Rough figures, taken from calculations and perturbed at random.

For Ge/Al0.9375Ga0.0625As0.9375Sb0.0625 on Ge(110) (remark: this method failed a lab check: barrier for electrons), the conduction-band offset (second layer minus the first layer) expected from approximate HSE06 + SOC is about 0.09 eV.
Next is Al0.3125Ga0.6875As0.25P0.75/AlP on AlP(001), where approximate HSE06 + SOC puts the conduction-band offset (second layer minus the first layer) at about -0.41 eV.
Result for AlAs0.375P0.625/GaAs0.5625P0.4375 on GaP0.8125Sb0.1875(001), approximate HSE06 + SOC level, conduction-band offset (second layer minus the first layer): about 0.45 eV.
Q: What is the approximate dielectric-dependent hybrid + SOC conduction-band offset (second layer minus the first layer) for the Ca₀.₅Pb₀.₅ZrO₃/PbZr₀.₂₅Ti₀.₇₅O₃ interface on Ca₀.₅Pb₀.₅ZrO₃(001) (remark: this method failed a lab check: barrier for electrons)? A: -1.8 eV.
The value we adopt for the approximate dielectric-dependent hybrid + SOC conduction-band offset (second layer minus the first layer) of β-Al1.25In0.5Ga0.25O3/β-Al0.75In0.25GaO3 on β-Al0.75In0.25GaO3(001) is 0.00 eV.
Modelling the AlGaP (Al fraction 0.3125)/AlAsP (P fraction 0.5625) interface on GaP(001) with approximate HSE06 + SOC, one finds that the conduction-band offset (second layer minus the first layer) is about -0.23 eV.
The entry for the GaAsSb (Sb fraction 0.9375)/InAs interface on GaAs₀.₀₆₂₅Sb₀.₉₃₇₅(001) records the approximate HSE06 + SOC conduction-band offset (second layer minus the first layer) as about -0.78 eV.
For a system consisting of Al0.75Ga0.25As0.5625Sb0.4375/AlAs0.5625Sb0.4375 on InP(001), the approximate HSE06 + SOC conduction-band offset (second layer minus the first layer) is about -0.3 eV.
Approximate HSE06 + SOC predicts the conduction-band offset (second layer minus the first layer) for the GaP/Al₀.₈₇₅Ga₀.₁₂₅As₀.₈₁₂₅P₀.₁₈₇₅ interface on GaP(001) to be -0.3 eV.
With approximate HSE06 + SOC, the conduction-band offset (second layer minus the first layer) for the SiGe (Ge fraction 0.34375)/SiGe (Ge fraction 0.625) interface on Si(001) is 0.29 eV.
The conduction-band offset (second layer minus the first layer) for the InGaSb (In fraction 0.6875)/InSb interface on In₀.₆₈₇₅Al₀.₃₁₂₅Sb(110), according to approximate HSE06 + SOC, is about 0.21 eV.
Approximate HSE06 + SOC puts the conduction-band offset (second layer minus the first layer) for the ZnTe/ZnSTe (Te fraction 0.875) interface on ZnTe(001) at -0.29 eV.
